Estimated by a model fitted to DFT

4H-SiC (space group P63mc), nearest-neighbor pair of substitutional Mg on the Si sublattice and As substituting for Si by ML-estimated HSE06 (remark: shallow levels aren't counted) -> 0/-1 thermodynamic level below the CBM 2.34 eV
Hf0.5Zr0.5O2 in hafnia's polar orthorhombic form, with Hf and Zr in alternate (001) planes, Ba on Hf's site next to interstitial Fe by ML-predicted HSE06 (remark: shallow levels aren't counted) -> depth of the -2/-4 level below the CBM 0.13 eV
monoclinic ZrO2, substitutional Hf on the Zr site in the first coordination shell of interstitial Zr by ML-estimated HSE06 (remark: shallow levels aren't counted) -> transition level below conduction band (+3/+2) 1.78 eV
quartz-type GeO2, substitutional N on the O site immediately neighbouring a single Be atom replacing Ge by ML-HSE06 (remark: shallow levels aren't counted) -> transition level below conduction band (0/-1) 2.13 eV